Predictions of a model fitted to DFT for possibly hypothetical materials (not calculations).

Calculations on LiCd$_2$InSe$_4$ (space group Pc, monoclinic) (temperature: 300) with ML-r2SCAN yield an average LTC at 300 K excluding isotope scattering, from r2SCAN Boltzmann transport calculations of 3.4 W m-1 K-1.
Calculations on Fr$_4$Al$_5$Sb$_{10}$P (space group Imm2, orthorhombic) (temperature: 300) with ML-r2SCAN+rVV10 yield an average LTC at 300 K excluding isotope scattering, from r2SCAN Boltzmann transport calculations of 0.86 W m-1 K-1.
Calculations on RaAg$_2$GeSe$_4$ (space group I$\bar{4}$2m, tetragonal) (at 300 K) with ML-r2SCAN yield a κ$_L$ (isotopically pure) of 0.61 W m-1 K-1.
Calculations on K$_4$BeP$_{14}$ (space group P1, triclinic) (temperature: 300) with ML-r2SCAN yield an average LTC at 300 K excluding isotope scattering, from r2SCAN Boltzmann transport calculations of 0.33 W m-1 K-1.
With ML-r2SCAN+rVV10, we obtain for Nb$_2$O$_4$F (space group P2$_1$/c, monoclinic) (at 300 K) a κ$_L$ (isotopically pure) of 6.9 W m-1 K-1.
Calculations on Ca$_2$GeSe$_4$ (space group Pnma, orthorhombic) with ML-r2SCAN+rVV10 yield an average LTC at 300 K excluding isotope scattering, from r2SCAN Boltzmann transport calculations of 2.37 W m-1 K-1.
With ML-r2SCAN, we obtain for Cu2GeSe2S (space group Pbcn) (temperature: 300) an average LTC at 300 K excluding isotope scattering, from r2SCAN Boltzmann transport calculations of 3.3 W m-1 K-1.
Calculations on rhombohedral SmSb5O12 (space group R-3m, no. 166) (T = 300 K) with ML-r2SCAN yield a κ$_L$ (isotopically pure) of 3.6 W m-1 K-1.